Surrogate-model predictions

alpha-quartz GeO2, complex of Ti replacing a Ge atom and the O vacancy by ML-predicted HSE06 => binding energy (positive if they attract) (Fermi level at the conduction band's bottom) -0.41 eV
alpha-Al2O3 (R-3c), Ga on Al's site next to Sn on Al's site by estimated HSE06 => energy released by the reaction Ga_Al(0) + Sn_Al(-1) → Ga_Al–Sn_Al(-1) 0.14 eV
ferroelectric orthorhombic HfO2, tin at a hafnium site next to strontium on the hafnium site by estimated HSE06 => binding energy evaluated at mid-gap 0.18 eV
B4 ZnO, Li-on-Zn substitution and an extra Mn atom between lattice sites on neighbouring sites by ML-estimated HSE06 => binding energy when E_F lies at mid-gap 1.83 eV
alpha-quartz SiO2 (P3221), Zn-on-Si substitution with the O_i defect as its nearest neighbour by ML-predicted HSE06 => binding energy of the pair in charge state -4 -2.33 eV
diamond, Mg replacing a C atom paired with interstitial N by surrogate HSE06 => charge-conserving binding energy for Mg_C(-1) + N_i(0) → Mg_C–N_i(-1) 3.52 eV
alpha-Ge, complex of a B atom occupying a Ge site and a Ni_i interstitial by ML-HSE06 => pair binding energy for a Fermi level at the valence band's top 0.3 eV
silicon, Cl interstitial next to a Fe interstitial by ML-estimated HSE06 => fixed-charge binding energy for Cl_i(0) + Fe_i(0) → Cl_i–Fe_i(0) 0.7 eV
tetragonal SrTiO3, Li on the Sr sublattice and Ge at a site normally held by Ti side by side by ML-HSE06 => binding energy (positive if they attract) (Ge_Ti(0) + Li_Sr(-1) → Ge_Ti–Li_Sr(-1)) -0.08 eV
2H-MoS2, B_Mo-K_i complex by estimated HSE06 => binding energy of the 0 complex 0.83 eV
Hf0.5Zr0.5O2 in hafnia's polar orthorhombic form, with Hf and Zr in alternate (001) planes, nearest-neighbour pair of an extra O atom between lattice sites and Y at a site normally held by Hf by ML-HSE06 => binding energy (positive if they attract) (Y_Hf(0) + O_i(+2) → Y_Hf–O_i(+2)) 0.67 eV
fluorite CaF2, nearest-neighbor pair of a beryllium interstitial and aluminum replacing a calcium atom by estimated HSE06 => pair binding energy (Al_Ca(+1) + Be_i(+2) → Al_Ca–Be_i(+3)) -0.12 eV
zinc-blende GaAs (F-43m), F_i defect with C on the As sublattice as its nearest neighbour by estimated HSE06 => reaction energy gain for C_As(-1) + F_i(+1) → C_As–F_i(0) 0.81 eV
β-Ga2O3, arsenic replacing a gallium atom next to a Cl_i interstitial by estimated HSE06 => binding energy of the complex formed via As_Ga(0) + Cl_i(0) → As_Ga–Cl_i(0) 0.69 eV
InGaZnO4 (P2/m), S_O-Sr_In pair, an ordered alloy by ML-predicted HSE06 => charge-conserving binding energy for S_O(+4) + Sr_In(-1) → S_O–Sr_In(+3) 1.91 eV
2H-AlN, nearest-neighbour pair of interstitial Be and Hf at a site normally held by Al by estimated HSE06 => complex binding energy for total charge +1 0.74 eV
bixbyite In2O3, W_In-V_O pair by surrogate HSE06 => equilibrium binding energy at mid-gap -1.79 eV
B1 MgO, nearest-neighbour pair of a vacancy on the O sublattice and Hf on the Mg sublattice by surrogate HSE06 => complex binding energy with E_F at the conduction band's bottom 1.01 eV
zircon, ZrSiO4, Sb on Si's site next to Ti on Si's site by estimated HSE06 => binding energy, neutral complex from neutral partners 0.46 eV
zinc-blende GaP (F-43m), vacancy of Ga next to interstitial Li by surrogate HSE06 => complex binding energy for total charge 0 0.92 eV
CuAu-type InGaAs2, W_In-Cl_i complex, an ordered alloy by estimated HSE06 => defect-pair binding energy for W_In(+1) + Cl_i(0) → W_In–Cl_i(+1) 0.97 eV
monoclinic ZrO2, As on Zr's site next to Si on Zr's site by ML-predicted HSE06 => fixed-charge binding energy (q = -3) 0.69 eV
orthorhombic Si2N2O, interstitial lithium next to an extra, interstitial manganese atom by surrogate HSE06 => neutral binding energy 1.97 eV
3C-SiC, substitutional Ge on the C site with a vacancy on the C sublattice as its nearest neighbour by surrogate HSE06 => energy lowering upon pairing, Ge_C(0) + v_C(+2) → Ge_C–v_C(+2) 0.9 eV